Machine-learning estimates, not calculations

trigonal Cs2PtC2(10-10)/loellingite FeAs2(010) interface / ML-predicted r2SCAN+rVV10 / work of interfacial separation: 0.48 J/m2
tetragonal Ti5Si4(101)/fcc Co(111) interface / ML-predicted r2SCAN+rVV10 / work of interfacial separation: 3.96 J/m2